Neural-network predictions for materials that may not exist

Crystal & Space group & Method & Highest zone-center longitudinal optical phonon frequency [cm⁻¹] \\
\hline
TiP2O6F2 & P-3 & ML-r2SCAN+rVV10 & 1286 \\
orthorhombic ScSO$_{4}$ & Pbcn & ML-r2SCAN+U & 1223 \\